Machine-learning estimates (not calculations)

Q: What does ML-r²SCAN give for ScAl3 on SiGe(110)?
A: The interface energy is 0.81 J/m2.

Task: estimate the ML-r²SCAN result for LaGa2 in contact with c-BN (110).
Answer: interface energy 3.16 J/m2

Q: What does ML-r²SCAN give for Rh2Si in contact with ZnO (0001)?
A: The interface energy is 1.02 J/m2.

Task: estimate the ML-r²SCAN result for PtBi2 in contact with β-Ga2O3 (100).
Answer: interface energy 1.16 J/m2

Q: What does ML-r²SCAN give for Cr3Si in contact with Ge (100)?
A: The interface energy is 2.03 J/m2.

Task: estimate the ML-r²SCAN result for Er3Si5 in contact with GaAs (100).
Answer: interface energy -0.01 J/m2

Q: What does ML-r²SCAN give for MoB in contact with GaP (110)?
A: The interface energy is 1.70 J/m2.

Q: What does ML-r²SCAN give for NbTe2 on Ge(111)?
A: The interface energy is 0.64 J/m2.

Q: What does ML-r²SCAN give for Pt3Si on AlSb(110)?
A: The interface energy is -0.49 J/m2.

Q: What does ML-r²SCAN give for VB in contact with ZnO (000-1)?
A: The interface energy is 0.01 J/m2.

Task: estimate the ML-r²SCAN result for WSi2 on GaSb(110).
Answer: interface energy 1.83 J/m2

Task: estimate the ML-r²SCAN result for VB in contact with GaP (100).
Answer: interface energy 1.83 J/m2

Task: estimate the ML-r²SCAN result for Au on CdSe(10-10).
Answer: interface energy 0.69 J/m2

Task: estimate the ML-r²SCAN result for YCu2 in contact with AlN (0001).
Answer: interface energy 1.34 J/m2

Task: estimate the ML-r²SCAN result for V3Pd in contact with β-Ga2O3 (001).
Answer: interface energy -0.07 J/m2

Q: What does ML-r²SCAN give for Zr5Si3 in contact with GaN (0001)?
A: The interface energy is 0.42 J/m2.

Q: What does ML-r²SCAN give for SrGe in contact with 3C-SiC (100)?
A: The interface energy is 1.70 J/m2.

Task: estimate the ML-r²SCAN result for TiH2 in contact with Si (110).
Answer: interface energy 0.95 J/m2

Task: estimate the ML-r²SCAN result for PtGa2 in contact with ZnS (110).
Answer: interface energy 0.97 J/m2

Q: What does ML-r²SCAN give for MgRh in contact with InGaP2 (001)?
A: The interface energy is -0.23 J/m2.

Q: What does ML-r²SCAN give for VNi2Ga on InGaP2(001)?
A: The interface energy is 0.21 J/m2.

Task: estimate the ML-r²SCAN result for YB2 on Ge(111).
Answer: interface energy 0.54 J/m2

Task: estimate the ML-r²SCAN result for OsB2 in contact with Si (110), with interfacial Ba.
Answer: interface energy 1.01 J/m2

Q: What does ML-r²SCAN give for Mo3Ga in contact with Ga2AsSb (110)?
A: The interface energy is 1.41 J/m2.

Task: estimate the ML-r²SCAN result for V3B2 in contact with In2AsP (001).
Answer: interface energy 1.03 J/m2

Q: What does ML-r²SCAN give for Eu in contact with CdTe (110)?
A: The interface energy is -3.94 J/m2.

Q: What does ML-r²SCAN give for VIr3 in contact with Si (100), with interfacial B?
A: The interface energy is 0.05 J/m2.

Q: What does ML-r²SCAN give for YGa2 in contact with AlAs (001)?
A: The interface energy is 0.21 J/m2.

Task: estimate the ML-r²SCAN result for ScAg in contact with Ge (111).
Answer: interface energy -0.83 J/m2

Task: estimate the ML-r²SCAN result for Ti2Ga3 in contact with SiGe (110).
Answer: interface energy 0.77 J/m2

Q: What does ML-r²SCAN give for BeCu in contact with AlGaN2 (0001)?
A: The interface energy is 0.11 J/m2.

Q: What does ML-r²SCAN give for Sr in contact with β-Ga2O3 (-201)?
A: The interface energy is -5.31 J/m2.